Compound  Space group  System  Method  Work function [eV]
VCo2Pd  R-3m  (0001) surface  ML-GGA-PBEsol  4.79
intermetallic ScCo4Au  F-43m, No. 216  (100) slab  ML-r²SCAN  4.33
intermetallic Sc6FeSn2Pd2  P-6m2, No. 187  (0001) slab  ML-r²SCAN  3.22
intermetallic WNb8  I4/mmm, No. 139  (110) slab  ML-r²SCAN  4.59